Surrogate-model predictions

According to ML-r2SCAN+rVV10, a TmMg(110)/Sc2S3(001) junction (remark: this method failed a lab check: work of separation) has a work of interfacial separation of 1.9 J/m^2.
According to ML-r2SCAN+rVV10, a LaAsTe(001)/PrOI(001) junction has a work of interfacial separation of 0.4 J/m^2.